{"formula": "a-Al₀.₉Si₀.₁O₁.₅₅/InGaAs₂ interface", "xc": "ML-r²SCAN with hybrid band edges", "remark": "a learned potential made the glass; this method failed a lab check", "electron barrier [eV]": 3.26}